# Neural-network predictions for known or invented materials (not first-principles results)

Mo$_{2}$AlKO$_{8}$ (P$\bar{3}$m1), Al interstitial (Al$_{i}$) by ML-r2SCAN with HSE06 band edges (remark: further charges may be stable) → (+1/0) charge transition level above the VBM 4.20 eV
Sc$_{2}$O$_{3}$ (C2/m), Ti replacing Sc (TiSc) by ML-HSE (remark: further charges may be stable) → (+1/0) charge transition level above the VBM 3.72 eV